Estimates for ideal, clean interfaces

compound & method & remark & work of separation [J/m²] \\
\hline
Im-3m Mo(110) on P-3m1 La2O2Se(0001) & ML-predicted r2SCAN+rVV10 & this method failed a lab check: work of separation & 1.5 \\
Nb$_{4}$AlC$_{3}$(0001)/LaGa$_{2}$(0001) stack & ML-predicted r2SCAN+rVV10 & - & 3.6 \\
Pm-3m ScPt3(110) on P4/mmm Ba2Nb5O9(001) & ML-predicted r2SCAN+rVV10 & - & 1.9 \\
P-6m2 LiPd(10-10) on Fm-3m Al(111) & ML-predicted r2SCAN+rVV10 & - & 3.4 \\
HoRh(110)/CaIn$_{2}$P$_{2}$(10$\bar{1}$0) stack & ML-predicted r2SCAN+rVV10 & this method failed a lab check: work of separation & 1.5 \\
MgPSe$_{3}$(0001)/AlInN$_{2}$(110) [wurtzite (10-10)] stack & ML-predicted r2SCAN+rVV10 & - & 0.5 \\
NiTe$_{2}$(0001)/AgInTe$_{2}$(001) stack & ML-predicted r2SCAN+rVV10 & this method failed a lab check: work of separation & 0.2 \\
Y$_{2}$BiO$_{2}$(001)/WC(10$\bar{1}$0) stack & ML-predicted r2SCAN+rVV10 & - & 3.4 \\
Y(0001) on Ta2B(101) (CuAl2 structure) & ML-predicted r2SCAN+rVV10 & this method has passed no lab check, and failed one on pairs that react & 3.3 \\
Tc(0001)/InBr(110) stack & ML-predicted r2SCAN+rVV10 & this method failed a lab check: work of separation & 1.3 \\
ThN(100)/ZrN(100) stack & ML-predicted r2SCAN+rVV10 & - & 1.5 \\
Co$_{2}$MnSi(110)/SrSnO$_{3}$(001) stack & ML-predicted r2SCAN+rVV10 & this method failed a lab check: work of separation & 2.1 \\
Cmcm CrB(111) on I41/amd Mo2N(100) & ML-predicted r2SCAN+rVV10 & - & 3.9 \\
CaMoO$_{4}$(001)/CdO(100) stack & ML-predicted r2SCAN+rVV10 & - & 0.5 \\
PtSn$_{2}$(111)/HfMo$_{2}$(111) stack & ML-predicted r2SCAN+rVV10 & - & 3.3 \\
GaAs(100)/ZnAl$_{2}$Se$_{4}$(100) stack & ML-predicted r2SCAN+rVV10 & - & 1.3 \\
ZrGe(110)/LaNi$_{2}$(100) stack & ML-predicted r2SCAN+rVV10 & - & 2.7 \\
Ca$_{4}$Bi$_{2}$O(001)/Na$_{3}$OCl(100) stack & ML-predicted r2SCAN+rVV10 & - & 0.9 \\
TaB$_{2}$(10$\bar{1}$1)/Y$_{2}$C(0001) stack & ML-predicted r2SCAN+rVV10 & - & 2.8 \\
Y$_{2}$C(0001)/cubic La(111) stack & ML-predicted r2SCAN+rVV10 & - & 1.8 \\
HfMo$_{2}$(111)/BaI$_{2}$(001) stack & ML-predicted r2SCAN+rVV10 & this method failed a lab check: work of separation & 1.2 \\
B-terminated Mo$_{2}$B(001) (CuAl2 structure) with a TiN(001) overlayer & ML-predicted r2SCAN+rVV10 & this method has passed no lab check, and failed one on pairs that react & 2.2 \\
Ca$_{2}$Sn(100)/YVO$_{4}$(110) stack & ML-predicted r2SCAN+rVV10 & - & 1 \\
P42/mnm CrO2(100) on Fm-3m PaAs(100) & ML-predicted r2SCAN+rVV10 & - & 2.8 \\
MgPd(110)/Ru$_{2}$Si(010) stack & ML-predicted r2SCAN+rVV10 & - & 3.4 \\
Ag(110)/Fe(100) stack & ML-predicted r2SCAN+rVV10 & - & 2.5 \\
Fe(110) on LaGaO3(010) (orthorhombic perovskite structure) & ML-predicted r2SCAN+rVV10 & this method failed a lab check: a work of adhesion's change between two substrates & 2.3 \\
TaN(10$\bar{1}$1) [P$\bar{6}$2m]/VTc(100) stack & ML-predicted r2SCAN+rVV10 & - & 4.8 \\
AlF$_{3}$(0001)/GaAsO$_{4}$(0001) stack & ML-predicted r2SCAN+rVV10 & - & 1.7 \\
I4/mmm TiAl3(112) on P-6m2 MoC(11-20) & ML-predicted r2SCAN+rVV10 & - & 4.3 \\
HfSi$_{2}$(111) (C49 structure) with an Os(0001) overlayer & ML-predicted r2SCAN+rVV10 & this method has passed no lab check, and failed one on pairs that react & 4.5 \\
NiTe$_{2}$(0001)/Ta$_{6}$S(001) stack & ML-predicted r2SCAN+rVV10 & - & 2.8 \\